Estimated by a model fitted to DFT

crystal; space group; case; method; migration barrier [eV]
rock-salt magnesium oxide; Fm-3m; iron interstitial migration, charge state +1; estimated DFT-HSE06; 0.26